ML-r2SCAN+U shifted to the HSE06 gap predicts that rhombohedral In2MgNiO6 in R3 has an index of refraction n for 589 nm light of 2.59.
ML-r2SCAN gives trigonal AgPd4Pt2 in P-31m an electrical resistivity times electron MFP of 7.4 ×10⁻¹⁶ Ω m².